Surrogate-model predictions for real and hypothetical materials.

[ML-r²SCAN+U] MgZn2TeO6 in No. 14: inverse volume compressibility = 145 GPa
[ML-r²SCAN] Ca3Zr3Zn2SiPb3 in No. 87: inverse volume compressibility = 61 GPa